Approximate values: calculated results with some random noise added.

System: Au migration by the interstitial mechanism in HfSiO4 (I41/amd, zircon-type, charge -1); functional: approximate r2SCAN; activation barrier for 3D migration (upper bound): about 1.27 eV.
Property: activation barrier for 3D migration (upper bound); system: the Si–vacancy pair moving on the Al sublattice in θ-Al2O3 (charge state -2); approximate r2SCAN value: 3.84 eV.
Our approximate r2SCAN estimate of the Em in the (1 0 0) plane (upper bound) for C migration by the vacancy mechanism in Al2O3 (C2/m, θ-phase, on O's site, paired with a vacancy of O, charge -2) (remark: At the highest saddle the closed shell isn't the lowest electronic state) is 4.55 eV.
Going by approximate r2SCAN, the activation barrier for 3D migration (upper bound) for Cu diffusing interstitially in α-quartz GeO2 (charge state +1) should be about 0.7 eV.
The value we adopt for the approximate r2SCAN Em in the (0 1 0) plane (upper bound) of H diffusing interstitially in polar orthorhombic HfO2 (charge state +1) is 0.6 eV.
Turning to Ni migration by the interstitial mechanism in TiO2 (P42/mnm, rutile, charge +2, unpaired electrons: 2) (remark: By the program's test, r2SCAN's top is a crossing of two electronic states, and not a smooth saddle), the approximate r2SCAN activation barrier for 3D migration (upper bound) amounts to about 1.54 eV.
